PdSi<sub>2</sub> (Cmce) was studied in ML-r2SCAN meta-GGA, where its bulk resistivity at room temperature equals 21 μΩ cm.
YAu(CO3)2 (C2/c) was studied in ML-r2SCAN meta-GGA, where its total (electronic + ionic) dielectric constant equals 8.
A (010) slab of lanthanum tantalate (LaTaO<sub>4</sub>) (C2/c) was studied in ML-r2SCAN meta-GGA, where its E<sub>vac</sub> − E<sub>VBM</sub> equals 7.2 eV.
Within ML-r2SCAN meta-GGA, LiMgBiBr<sub>3</sub>F<sub>3</sub> (P-1) is found to have a total (electronic + ionic) dielectric constant of 13.
Si<sub>0.7</sub>Y<sub>0.18</sub>In<sub>0.12</sub>O<sub>0.74</sub>N<sub>0.74</sub> glass was studied in ML-r2SCAN meta-GGA (remark: a learned potential made the glass), where its low-frequency dielectric constant equals 11.
Within ML-HSE06 with spin–orbit coupling, the In<sub>0.5</sub>Al<sub>0.5</sub>As/ZnTe heterojunction, pseudomorphic on GaSb(001) (remark: this method failed a lab check) is found to have a valence-band edge of In<sub>0.5</sub>Al<sub>0.5</sub>As above that of ZnTe of 0.0 eV.
Within an ML model of a dielectric-dependent hybrid with spin–orbit coupling, the β-Al<sub>1.25</sub>In<sub>0.25</sub>Ga<sub>0.5</sub>O<sub>3</sub>/β-Al<sub>0.75</sub>In<sub>0.5</sub>Ga<sub>0.75</sub>O<sub>3</sub> heterojunction, pseudomorphic on β-Al<sub>0.25</sub>In<sub>0.25</sub>Ga<sub>1.5</sub>O<sub>3</sub>(010) (remark: this method failed a lab check) is found to have a conduction-band edge of β-Al<sub>0.75</sub>In<sub>0.5</sub>Ga<sub>0.75</sub>O<sub>3</sub> above that of β-Al<sub>1.25</sub>In<sub>0.25</sub>Ga<sub>0.5</sub>O<sub>3</sub> of -0.7 eV.
YSc<sub>2</sub>Ta<sub>3</sub>Fe<sub>18</sub> (P3) was studied in ML-r2SCAN meta-GGA (remark: without LO-TO splitting), where its maximum zone-center phonon frequency (no LO-TO splitting) equals 351 cm^-1.
Ag<sub>3</sub>As<sub>29</sub>S<sub>68</sub> glass was studied in ML-r²SCAN+rVV10 (remark: a learned potential made the glass), where its gravimetric density equals 3.0 g/cm³.
Within ML-r2SCAN meta-GGA, Sc<sub>4</sub>BN<sub>5</sub> (R-3m) is found to have a total (electronic + ionic) dielectric constant of 37.
F-43m BAs(100) on Pca21 HfO2(110) was studied in ML-r²SCAN+rVV10 (remark: this method failed a lab check), where its interfacial work of separation equals 1.9 J m⁻².
O<sub>6</sub>GeAs<sub>2</sub> (Amm2) was studied in ML-r²SCAN+rVV10, where its enthalpy of formation equals -1.4 eV per atom.